KCd2(HPO4)(PO4) (#2) by ML-r2SCAN → hole mass 6.2 m_e
beta-calcium formate by ML-r2SCAN+rVV10 → hole mass 7.8 m_e
Co2O(AsO4) (C2/c) by ML-r2SCAN+U → hole mass 3.05 m_e
Be2MnTe3 (Immm) by ML-r2SCAN+rVV10 → hole mass 0.42 m_e
CsWO3Br (#11) by ML-r2SCAN+rVV10 → hole mass 3.8 m_e
C10H14Cl2F5Br3Ti (#15) by ML-r2SCAN+rVV10 → hole mass 6.7 m_e
Rb5InI6 (#12) by ML-r2SCAN+rVV10 → hole mass 7.6 m_e
K5Pr2Er3O10 (R32) by ML-r2SCAN → hole mass 2.68 m_e
Li8Nd2Ti4CdO15 (#64) by ML-r2SCAN+U → hole mass 3.8 m_e
KTi2SbO6 (P-1) by ML-r2SCAN → hole mass 4.4 m_e
CaNd3GeIO11 (#142) by ML-r2SCAN → hole mass 3.8 m_e
AgTl3S2 (R-3m) by ML-r2SCAN → hole mass 0.57 m_e
PbAc2Br8 (#12) by ML-r2SCAN+rVV10 → hole mass 1.93 m_e
BaRuCl6 (Pnnm) by ML-r2SCAN+rVV10 → hole mass 8.8 m_e
B7H3SrNO4 (#129) by ML-r2SCAN+rVV10 → hole mass 2.50 m_e
Ba2CoVO6 (#139) by ML-r2SCAN+U → hole mass 1.99 m_e